Output of a DFT surrogate

With ML-r2SCAN+rVV10, we obtain for the (110) face of freieslebenite AgPbSbS3 an ionization energy of 5.15 eV.
With ML-DFT (r2SCAN), we obtain for Mn2RhAl [P4/mmm] a shear modulus of 74 GPa.
With ML-r2SCAN+D3, we obtain for non-crystalline As9Se76Te15 (remark: a learned potential made the glass) a ΔE_f of 0.07 eV atom⁻¹.
With ML-DFT (r2SCAN), we obtain for the (10-10) face of K2 Pd1 S1 [P63/mmc] (from the bulk band edges) an ionization energy of 1.89 eV.